Cd(0001) on BaF2(110) (fluorite structure)
functional: ML-r²SCAN+rVV10
remark: this method failed a lab check
work of adhesion (at most twice the metal's surface energy): 0.36 J/m²